Estimates for ideal, clean interfaces

## SnNb2O6 (100) on top of AlPO4 (10-10)
surrogate r²SCAN+rVV10 results
interfacial work of separation: 0.3 J m⁻²

## TbMg (100) on top of BiOBr (001)
surrogate r²SCAN+rVV10 results
remark: this method failed a lab check: work of separation
interfacial work of separation: 1.72 J m⁻²

## ZrS (001) on top of CaSe (100)
surrogate r²SCAN+rVV10 results
remark: this method failed a lab check: work of separation
interfacial work of separation: 0.43 J m⁻²

## hexagonal CdSe (11-20) on top of CuInTe2 (110)
surrogate r²SCAN+rVV10 results
interfacial work of separation: 0.25 J m⁻²